Estimated by a model fitted to DFT

{"compound": "Os(0001) (P63/mmc)/BaMg2Sb2(10-11) (P-3m1) interface", "method": "ML-r2SCAN+rVV10", "remark": "this method failed a lab check: work of separation", "work of separation (WoS) [J/m2]": 1.73}
{"compound": "W(111) (Im-3m)/ScB2(10-11) (P6/mmm) interface", "method": "ML-r2SCAN+rVV10", "work of separation (WoS) [J/m2]": 3.52}
{"compound": "Co(0001) (P63/mmc)/Ni3C(10-14) (R-3c) interface", "method": "ML-r2SCAN+rVV10", "work of separation (WoS) [J/m2]": 4.3}
{"compound": "Bi(01-15) (R-3m)/Pt(100) (Fm-3m) interface", "method": "ML-r2SCAN+rVV10", "work of separation (WoS) [J/m2]": 2.69}
{"compound": "Pt(001) in contact with HfGeO4(112)", "method": "ML-r2SCAN+rVV10", "remark": "this method failed a lab check: a work of adhesion's change between two substrates", "interfacial cleavage energy [J/m2]": 1.69}
{"compound": "Pd4Se(100) (P-421c)/NiSb(10-10) (P63/mmc) interface", "method": "ML-r2SCAN+rVV10", "work of separation (WoS) [J/m2]": 2.87}
{"compound": "ZnSnSb2(110) (I-42d)/GdAlO3(100) (Pnma) interface", "method": "ML-r2SCAN+rVV10", "work of separation (WoS) [J/m2]": 0.56}
{"compound": "InBi(001) (P4/nmm)/Nb2Se(001) (C2/m) interface", "method": "ML-r2SCAN+rVV10", "work of separation (WoS) [J/m2]": 0.6}
{"compound": "I4/mmm Ba2HfS4(001) on I41/a SrZnF4(001)", "method": "ML-r2SCAN+rVV10", "work of separation (WoS) [J/m2]": 0.63}
{"compound": "CuAlO2(01-12) (R-3m)/BaWO4(001) (I41/a) interface", "method": "ML-r2SCAN+rVV10", "work of separation (WoS) [J/m2]": 0.87}
{"compound": "Ti2AlN(0001) (P63/mmc)/HfMo2(110) (Fd-3m) interface", "method": "ML-r2SCAN+rVV10", "work of separation (WoS) [J/m2]": 4.32}
{"compound": "Hf2Si(101) (I4/mcm)/Cu3Sn(001) (Pmmn) interface", "method": "ML-r2SCAN+rVV10", "work of separation (WoS) [J/m2]": 2.92}
{"compound": "Nb3Al2C(100) (P4132)/Rb2PtS2(001) (Immm) interface", "method": "ML-r2SCAN+rVV10", "remark": "this method failed a lab check: work of separation", "work of separation (WoS) [J/m2]": 1.3}
{"compound": "Pt2Ge3(001) (Pnma)/Co2MnSi(111) (Fm-3m) interface", "method": "ML-r2SCAN+rVV10", "work of separation (WoS) [J/m2]": 3.47}
{"compound": "TaN(11-20) (P-62m)/AgAlTe2(110) (I-42d) interface", "method": "ML-r2SCAN+rVV10", "remark": "this method failed a lab check: work of separation", "work of separation (WoS) [J/m2]": 0.87}
{"compound": "Th(100) (Fm-3m)/Ga2O3(0001) (R-3c) interface", "method": "ML-r2SCAN+rVV10", "remark": "this method failed a lab check: work of separation", "work of separation (WoS) [J/m2]": 2.54}
{"compound": "Fm-3m La(100) on P6/mmm YGa2(0001)", "method": "ML-r2SCAN+rVV10", "work of separation (WoS) [J/m2]": 2.89}
{"compound": "Fm-3m HgPo(110) on P63/mmc Cr2AlC(10-10)", "method": "ML-r2SCAN+rVV10", "work of separation (WoS) [J/m2]": 1.22}
{"compound": "P42/mnm SnO2(100) on R-3m AgScO2(01-12)", "method": "ML-r2SCAN+rVV10", "work of separation (WoS) [J/m2]": 1.29}
{"compound": "WC(10-10) (P-6m2)/TbN(100) (Fm-3m) interface", "method": "ML-r2SCAN+rVV10", "remark": "this method failed a lab check: work of separation", "work of separation (WoS) [J/m2]": 2.03}
{"compound": "KAlF4(001) (P4/mbm)/PbTe(100) (Fm-3m) interface", "method": "ML-r2SCAN+rVV10", "work of separation (WoS) [J/m2]": 0.16}
{"compound": "P4/mbm Mo3B2(100) on Pm-3m MgAu(111)", "method": "ML-r2SCAN+rVV10", "work of separation (WoS) [J/m2]": 2.68}
{"compound": "Pm-3m SrHg(111) on Fm-3m CoSi2(111)", "method": "ML-r2SCAN+rVV10", "work of separation (WoS) [J/m2]": 1.76}
{"compound": "ScAl3C3(0001) (P63/mmc)/Sm2O2S(0001) (P-3m1) interface", "method": "ML-r2SCAN+rVV10", "work of separation (WoS) [J/m2]": 1.54}
{"compound": "Pm-3m YPt3(100) on I4/mcm Fe2B(101)", "method": "ML-r2SCAN+rVV10", "work of separation (WoS) [J/m2]": 4.04}
{"compound": "R-3c PrAlO3(01-12) on R-3m B6O(01-12)", "method": "ML-r2SCAN+rVV10", "work of separation (WoS) [J/m2]": 2.73}
{"compound": "Sr2TiO4(001) (I4/mmm)/YN(100) (Fm-3m) interface", "method": "ML-r2SCAN+rVV10", "work of separation (WoS) [J/m2]": 0.64}
{"compound": "Fd-3m YIr2(111) on Ibam Ti6Ge5(110)", "method": "ML-r2SCAN+rVV10", "work of separation (WoS) [J/m2]": 4.27}
{"compound": "C2/m Ga2O3(100) on F-43m CuI(110)", "method": "ML-r2SCAN+rVV10", "work of separation (WoS) [J/m2]": 0.23}
{"compound": "IrO2(101) (P42/mnm)/InGaN2(100) (Pmc21) [wurtzite (11-20)] interface", "method": "ML-r2SCAN+rVV10", "remark": "this method failed a lab check: work of separation", "work of separation (WoS) [J/m2]": 2.31}
{"compound": "NiSb(10-10) (P63/mmc)/TaAs(103) (I41md) interface", "method": "ML-r2SCAN+rVV10", "work of separation (WoS) [J/m2]": 1.23}
{"compound": "Fddd TiSi2(001) on F-43m InP(110)", "method": "ML-r2SCAN+rVV10", "remark": "this method failed a lab check: work of separation", "work of separation (WoS) [J/m2]": 1.51}